# A fitted model's guesses for materials that may not exist (not calculations)

When the (201̄) surface of Lu₃NpPaTaCd₂O₁₅ (No. 5) (from the bulk band edges) is calculated with ML-HSE, the ionization potential is 7.6 eV. When the ZrO₂ homobilayer is calculated with ML-r2SCAN+rVV10 (remark: this method failed a lab check), the work of separation is 0.40 J/m². When RaTi₆O₁₃ (No. 2) is calculated with ML-HSE, the predicted band gap is 4.3 eV. When barite-type caesium perchlorate is calculated with ML-r²SCAN, the formation energy is -0.8 eV per atom. We ran ML-r²SCAN on the (110) surface of elemental silicon (No. 227) (from the bulk band edges) and found that its ionization potential is 5.3 eV. When the Rh(111)/1L PtTe₂ contact is calculated with ML-r2SCAN+rVV10, the unrelaxed work of separation is 2.0 J/m². We ran ML-r2SCAN with hybrid band edges on a 4H-SiC channel with an a-Ca₀.₅Tb₀.₅O₁.₇₁N₀.₁₉ dielectric (remark: a learned potential made the glass; this method failed a lab check; 4f levels left out) and found that its electron barrier is -0.1 eV. We ran ML-r²SCAN on Ga₁₃Sn₃ (No. 38) (remark: without LO-TO splitting) and found that its highest zone-center phonon frequency is 196 cm⁻¹. We ran an ML model of a learned potential on melt-quenched amorphous Sb₄₅Ga₃₈Te₁₇ and found that its density is 5.5 g/cm³. We ran ML-r2SCAN+rVV10 on SnGe2S3 (I-42m) and found that its predicted band gap is 0.8 eV. We ran ML-r²SCAN on Ti3NiPd2C (Fd-3m) and found that its bulk modulus is 191 GPa. When amorphous Nb85La15 oxide is calculated with ML-r2SCAN+rVV10 (remark: a learned potential made the glass), the formation energy is -3.0 eV/atom.